Surrogate-model predictions for possibly hypothetical materials (not simulated directly).

ML-r²SCAN with HSE06 band edges run on Cr₃Si–3C-SiC(110) interface (remark: this method failed a lab check) finished: electron barrier = 0.49 eV
ML-r²SCAN with HSE06 band edges run on TaAl₃–6H-SiC(0001̄) interface (remark: this method failed a lab check) finished: electron barrier = 2.04 eV
ML-r²SCAN with HSE06 band edges run on LaTe–β-Ga₂O₃(100) interface (remark: this method failed a lab check) finished: electron barrier = 0.10 eV
ML-r²SCAN with HSE06 band edges run on ScNi–Si(111) interface (remark: this method failed a lab check) finished: electron barrier = 0.23 eV
ML-r²SCAN with HSE06 band edges run on CuAl₂–AlGaN₂(0001) interface (remark: this method failed a lab check) finished: electron barrier = 0.98 eV
ML-r²SCAN with HSE06 band edges run on SrVO₃–α-Ga₂O₃(112̄0) interface (remark: this method failed a lab check) finished: electron barrier = 0.91 eV
ML-r²SCAN with HSE06 band edges run on PtSn–AlGaSb₂(001) interface (remark: this method failed a lab check) finished: electron barrier = 0.47 eV
ML-r²SCAN with HSE06 band edges run on YRh on BAs(001) (remark: this method failed a lab check) finished: electron barrier = 1.13 eV